* Nb₃Te–CdZnTe₂ (110) interface: ML-DFT-r2SCAN specific interfacial energy 0.8 J/m^2
* TaN–AlAs (110) interface: ML-DFT-r2SCAN specific interfacial energy -0.5 J/m^2
* BaGe–Si (110) interface, with Ti segregation: ML-DFT-r2SCAN specific interfacial energy 0.5 J/m^2
* CrB–SiGe (110) interface: ML-DFT-r2SCAN specific interfacial energy 1.7 J/m^2
* FeAl–Si (110) interface: ML-DFT-r2SCAN specific interfacial energy 0.7 J/m^2
* YGa–SiGe (100) interface: ML-DFT-r2SCAN specific interfacial energy -0.2 J/m^2
* ScAg4 on GaN(10-10): ML-DFT-r2SCAN specific interfacial energy 0.2 J/m^2
* TaPd3 on ZnSe(001): ML-DFT-r2SCAN specific interfacial energy 1.0 J/m^2